Estimates from a network trained on simulations for real and hypothetical materials (not simulated directly):

With ML-r²SCAN, we obtain for SnTiO₄ in I4̄m2 a largest thickness coupling k2 of 0.43 %.